Machine-learning estimates, not calculations

compound	system	functional	result
rhombohedral LaAlO3	first-neighbour pair formed by Hf at a site normally held by Al and Sc occupying one La site	ML-estimated HSE06	neutral complex dissociation energy 0.21 eV
w-AlN	complex of substitutional Ga on the N sublattice and S in place of one N atom	estimated HSE06	binding energy of the neutral pair 2.36 eV
rutile SnO2	nearest-neighbor pair of a hydrogen atom at an interstitial site and cadmium substituting for tin	ML-estimated HSE06	binding energy of the neutral pair 2.98 eV
tetragonal SnO	1NN complex of a single Sr atom replacing Sn with one Na atom in place of a host Sn atom	ML-predicted HSE06	binding energy of the pair in charge state 0 0.16 eV
hexagonal BN	Ta on B's site next to a vacancy of B	ML-HSE06	association energy for Ta_B(+2) + v_B(0) → Ta_B–v_B(+2) 2.82 eV
SiGe, ordered as zinc blende (the real alloy is random)	N on Si's site next to a vacancy of Ge	estimated HSE06	binding energy at E_F = mid-gap 1.84 eV
α-Al2O3	Ca on Al's site next to Cu on Al's site	surrogate HSE06	complex binding energy for total charge -3 -0.67 eV
silicon	nearest-neighbour pair of an interstitial Co atom and the O interstitial	ML-predicted HSE06	energy lowering upon pairing, Co_i(0) + O_i(0) → Co_i–O_i(0) 0.39 eV